Machine-learning estimates, not calculations

compound & method & work of separation [J/m²] \\
\hline
lanthanum dihydride (111) [Fm$\bar{3}$m]/nickel disilicide (111) [Fm$\bar{3}$m] & ML-estimated r2SCAN+rVV10 & 2.65 \\